Estimates for ideal, clean interfaces

At the ML-estimated r2SCAN+rVV10 level, Pt(100) with a RuO2(100) overlayer shows a work per unit area to separate the interface into two free surfaces of 2.1 J m-2.
At the ML-estimated r2SCAN+rVV10 level, AgYTe2(001) with a Fe(110) overlayer (remark: this method failed a lab check: work of separation) shows a work per unit area to separate the interface into two free surfaces of 1.6 J m-2.